{"formula": "BaCu2Se2", "sg": "Pnma", "case": "K on Ba's site, in the growth that favours it most", "xc": "ML-r²SCAN with HSE06 band edges", "remark": "further charges may be stable", "defect formation energy with EF halfway between the VBM and CBM [eV]": -0.58}
{"formula": "orthorhombic rubidium beryllium phosphate", "sg": "Pna21, no. 33", "case": "interstitial Rb", "xc": "an ML model of the study of a defect (r²SCAN, against HSE06's band edges)", "remark": "further charges may be stable", "defect formation energy (DFE) with EF at the center of the band gap, under defect-favoring growth conditions [eV]": 1.72}
{"formula": "wakefieldite (yttrium vanadate)", "case": "Mg dopant on an Y site, optimal growth conditions for forming the defect", "xc": "ML-r²SCAN with HSE06 band edges", "remark": "further charges may be stable", "defect formation energy with EF halfway between the VBM and CBM [eV]": 1.53}
{"formula": "triclinic HgIn2TeSe3", "sg": "P1, no. 1", "case": "In antisite on the Hg site, optimal growth conditions for forming the defect", "xc": "ML-r²SCAN+rVV10 with HSE06 band edges", "remark": "further charges may be stable", "defect formation energy with EF halfway between the VBM and CBM [eV]": -0.18}
{"formula": "rhombohedral ordered Ba0.5Sr0.5O", "sg": "R-3m, no. 166", "case": "Mg interstitial", "xc": "an ML model of the study of a defect (r²SCAN, against HSE06's band edges, with one trapped carrier's self-interaction removed)", "remark": "further charges may be stable", "defect formation energy (DFE) with EF at the center of the band gap, under defect-favoring growth conditions [eV]": -0.47}
{"formula": "Ag2HgSiS4", "sg": "I-42m", "case": "Cl on S's site, in the growth that favours it most", "xc": "ML-r²SCAN with HSE06 band edges", "remark": "further charges may be stable", "defect formation energy with EF halfway between the VBM and CBM [eV]": 0.46}
{"formula": "tetragonal Rb2ZnTe4Se2", "sg": "I-4m2, no. 119", "case": "Si dopant on a Te site, optimal growth conditions for forming the defect", "xc": "ML-r²SCAN+rVV10 with HSE06 band edges", "remark": "further charges may be stable", "defect formation energy with EF halfway between the VBM and CBM [eV]": 1.90}
{"formula": "Ba2GaTaO6", "sg": "Fm-3m", "case": "Pa on Ta's site, in the growth that favours it most", "xc": "ML-r²SCAN with HSE06 band edges", "remark": "further charges may be stable", "defect formation energy with EF halfway between the VBM and CBM [eV]": -0.07}
{"formula": "monoclinic Cu2MgSiSeS3", "sg": "Cm, no. 8", "case": "Ag dopant on a Mg site, optimal growth conditions for forming the defect", "xc": "ML-r²SCAN with HSE06 band edges", "remark": "further charges may be stable", "defect formation energy with EF halfway between the VBM and CBM [eV]": -0.25}
{"formula": "CaMnTeO6", "sg": "P312", "case": "B on O's site, in the growth that favours it most", "xc": "ML-r²SCAN with HSE06 band edges", "remark": "further charges may be stable", "defect formation energy with EF halfway between the VBM and CBM [eV]": 5.99}
{"formula": "monoclinic Sr2CoSbO6", "sg": "P21/c, no. 14", "case": "Sb antisite on the Sr site, optimal growth conditions for forming the defect", "xc": "ML-r²SCAN with HSE06 band edges", "remark": "further charges may be stable", "defect formation energy with EF halfway between the VBM and CBM [eV]": 1.90}
{"formula": "MgGeO3", "sg": "Cmcm", "case": "interstitial Na", "xc": "an ML model of the study of a defect (r²SCAN, against HSE06's band edges, with one trapped carrier's self-interaction removed)", "remark": "further charges may be stable", "defect formation energy (DFE) with EF at the center of the band gap, under defect-favoring growth conditions [eV]": 4.07}
{"formula": "chondrodite (Mg5Si2O8F2)", "case": "H interstitial, optimal growth conditions for forming the defect", "xc": "ML-r²SCAN with HSE06 band edges", "remark": "further charges may be stable", "defect formation energy with EF halfway between the VBM and CBM [eV]": 1.48}
{"formula": "Zn2MoO4(TeO3)", "sg": "P21", "case": "Na on Zn's site, in the growth that favours it most", "xc": "ML-r²SCAN with HSE06 band edges", "remark": "further charges may be stable", "defect formation energy with EF halfway between the VBM and CBM [eV]": 0.71}
{"formula": "CuZn2AlTe4", "sg": "I-42m", "case": "W on Te's site", "xc": "an ML model of the study of a defect (r²SCAN, against HSE06's band edges, with one trapped carrier's self-interaction removed)", "remark": "further charges may be stable", "defect formation energy (DFE) with EF at the center of the band gap, under defect-favoring growth conditions [eV]": 4.64}
{"formula": "monoclinic ordered Hf0.5Ti0.5O2", "sg": "P2/c, no. 13", "case": "Nb dopant on a Hf site, optimal growth conditions for forming the defect", "xc": "ML-r²SCAN with HSE06 band edges", "remark": "further charges may be stable", "defect formation energy with EF halfway between the VBM and CBM [eV]": 0.10}
{"formula": "monoclinic TbBi3Se6", "sg": "P21/m, no. 11", "case": "Bi vacancy, optimal growth conditions for forming the defect", "xc": "ML-r²SCAN+rVV10 with HSE06 band edges", "remark": "further charges may be stable", "defect formation energy with EF halfway between the VBM and CBM [eV]": 0.92}
{"formula": "tetragonal Ag15H5S6O4", "sg": "I-4m2, no. 119", "case": "N dopant on a S site", "xc": "an ML model of the study of a defect (r²SCAN+rVV10, against HSE06's band edges)", "remark": "further charges may be stable", "defect formation energy (DFE) with EF at the center of the band gap, under defect-favoring growth conditions [eV]": 3.82}
{"formula": "orthorhombic Ag2SnTe2S", "sg": "Cmc21, no. 36", "case": "Sr dopant on a Te site, optimal growth conditions for forming the defect", "xc": "ML-r²SCAN+rVV10 with HSE06 band edges", "remark": "further charges may be stable", "defect formation energy with EF halfway between the VBM and CBM [eV]": 1.99}
{"formula": "SrPd(SeO3)2", "sg": "C2/c", "case": "As on Se's site", "xc": "an ML model of the study of a defect (r²SCAN, against HSE06's band edges)", "remark": "further charges may be stable", "defect formation energy (DFE) with EF at the center of the band gap, under defect-favoring growth conditions [eV]": 1.09}
{"formula": "orthorhombic indium orthovanadate", "sg": "Cmcm, no. 63", "case": "Cr dopant on an In site, optimal growth conditions for forming the defect", "xc": "ML-r²SCAN with HSE06 band edges", "remark": "further charges may be stable", "defect formation energy with EF halfway between the VBM and CBM [eV]": 0.53}
{"formula": "rhombohedral Rb2Ca8Si3As2", "sg": "R-3m, no. 166", "case": "As antisite on the Si site, optimal growth conditions for forming the defect", "xc": "ML-r²SCAN with HSE06 band edges", "remark": "further charges may be stable", "defect formation energy with EF halfway between the VBM and CBM [eV]": 0.03}
{"formula": "LiCd2Zn2AlS6", "sg": "P1", "case": "Na on Al's site", "xc": "an ML model of the study of a defect (r²SCAN+rVV10, against HSE06's band edges, with one trapped carrier's self-interaction removed)", "remark": "further charges may be stable", "defect formation energy (DFE) with EF at the center of the band gap, under defect-favoring growth conditions [eV]": 1.99}
{"formula": "cubic ordered ZnTe0.125Se0.875", "sg": "F-43m, no. 216", "case": "Er dopant on a Zn site, optimal growth conditions for forming the defect", "xc": "ML-r²SCAN with HSE06 band edges", "remark": "further charges may be stable", "defect formation energy with EF halfway between the VBM and CBM [eV]": 0.96}
{"formula": "Mg2TeSe", "sg": "R3m", "case": "P on Se's site", "xc": "an ML model of the study of a defect (r²SCAN+rVV10, against HSE06's band edges, with one trapped carrier's self-interaction removed)", "remark": "further charges may be stable", "defect formation energy (DFE) with EF at the center of the band gap, under defect-favoring growth conditions [eV]": 0.64}
{"formula": "Te", "sg": "P3121", "case": "F on Te's site, in the growth that favours it most", "xc": "ML-r²SCAN+rVV10 with HSE06 band edges", "remark": "further charges may be stable", "defect formation energy with EF halfway between the VBM and CBM [eV]": 1.10}
{"formula": "triclinic AlGeO2(AsO4)", "sg": "P1, no. 1", "case": "I interstitial", "xc": "an ML model of the study of a defect (r²SCAN, against HSE06's band edges)", "remark": "further charges may be stable", "defect formation energy (DFE) with EF at the center of the band gap, under defect-favoring growth conditions [eV]": 3.05}
{"formula": "trigonal SrCa2As2", "sg": "P-3m1, no. 164", "case": "Sr antisite on the Ca site, optimal growth conditions for forming the defect", "xc": "ML-r²SCAN+rVV10 with HSE06 band edges", "remark": "further charges may be stable", "defect formation energy with EF halfway between the VBM and CBM [eV]": 0.25}
{"formula": "Ba2SrAs4", "sg": "Fdd2", "case": "C on As's site, in the growth that favours it most", "xc": "ML-r²SCAN+rVV10 with HSE06 band edges", "remark": "further charges may be stable", "defect formation energy with EF halfway between the VBM and CBM [eV]": 3.31}
{"formula": "monoclinic magnesium metaphosphate", "sg": "C2/c, no. 15", "case": "Sc dopant on a Mg site, optimal growth conditions for forming the defect", "xc": "ML-r²SCAN with HSE06 band edges", "remark": "further charges may be stable", "defect formation energy with EF halfway between the VBM and CBM [eV]": 0.62}
{"formula": "monoclinic Mg2TaN3", "sg": "C2/m, no. 12", "case": "H interstitial, optimal growth conditions for forming the defect", "xc": "ML-r²SCAN with HSE06 band edges", "remark": "further charges may be stable", "defect formation energy with EF halfway between the VBM and CBM [eV]": 0.90}
{"formula": "tetragonal MgBeSi2P4", "sg": "I-4, no. 82", "case": "Al dopant on a Si site", "xc": "an ML model of the study of a defect (r²SCAN, against HSE06's band edges)", "remark": "further charges may be stable", "defect formation energy (DFE) with EF at the center of the band gap, under defect-favoring growth conditions [eV]": 0.55}